Machine-learning estimates, not calculations

surrogate r2SCAN+rVV10 gives P4/mbm YB4(001) on Pm-3m YbHg(100) a work of separation W_sep of 4.29 J/m^2.
surrogate r2SCAN+rVV10 gives the Ta(110) [Im-3m]/CaTiO3(001) [Pnma] interface (remark: this method failed a lab check: work of separation) a work of separation W_sep of 2.42 J/m^2.
surrogate r2SCAN+rVV10 gives the Mo2B(001) [I4/mcm]/TlBr(110) [Pm-3m] interface (remark: this method failed a lab check: work of separation) a work of separation W_sep of 1.28 J/m^2.
surrogate r2SCAN+rVV10 gives the TiO2(112) [I4_1/amd]/GeO2(100) [P4_2/mnm] interface a work of separation W_sep of 0.44 J/m^2.